Neural-network predictions for materials that may not exist (not simulated directly):

compound	symmetry	system	theory	remark	result
crystalline Ru3Rh in contact with a-HfO2	-	-	ML-DFT-r2SCAN	a learned potential made the glass	unrelaxed work of separation 1.5 J/m²
SrB6O4N4	C2/c, no. 15	temperature: 300	ML-DFT-r2SCAN	-	mean lattice thermal conductivity with one isotope of each element at 300 K by the Boltzmann equation in r2SCAN 10 W/(m K)
CsTa2IO8	C2/m, no. 12	-	ML-DFT-r2SCAN	-	mean electron effective mass 1.0 electron masses
orthorhombic MoGe2 (101)/chalcopyrite CuAlTe2 (110) stack	-	-	ML-r²SCAN+rVV10 with HSE06 band edges	this method failed a lab check	electron barrier 1.3 eV